ML-r²SCAN predicts that Ca on 6H-SiC(0001) has an interfacial energy per unit area (γ_int) of 1.08 J m-2. ML-r²SCAN+rVV10 predicts that ZrSiO4 (110) covered by BiTi8O7 (010) (remark: this method failed a lab check) has an interface separation energy of 1.06 J m-2. ML-r²SCAN predicts that AlB(130) (Cmcm, orthorhombic) has a workfunction of 4.18 eV. ML-r²SCAN+rVV10 with HSE06 band edges predicts that Fm-3m RbBr(100) on I4mm BaSrTi2O6(110) [perovskite (100)] has a valence band lineup (RbBr measured from BaSrTi2O6) of 0.45 eV.